Estimated by a model fitted to DFT

- monoclinic HfO2, pair made of cobalt in an interstitial position and a substitutional carbon impurity at the hafnium site: ML-estimated HSE06 binding energy (positive if they attract) (C_Hf(-4) + Co_i(0) → C_Hf–Co_i(-4)) 2.72 eV
- 4H-SiC (P63mc), Au on Si's site next to interstitial H: ML-HSE06 (remark: shallow levels aren't counted) transition level above valence band (0/-1) 1.24 eV